Crystal; Space group; System; Functional; Remark; Result
MgTa4W3; Pmmm; (011) surface; ML-PBEsol; -; E_surf 2.7 J/m^2
Cd0.5625Zn0.4375Se/Al0.9375In0.0625As heterojunction on InP(110); -; -; ML-HSE06+SOC; this method failed a lab check; valence-band edge of Zn0.4375Cd0.5625Se above that of In0.0625Al0.9375As -0.6 eV
Mg2Ta2O7; #63; -; ML-r2SCAN; -; incompressibility 147 GPa
Be3Si2Ge4As9; Cm; -; ML-r2SCAN; -; static dielectric constant ε0 12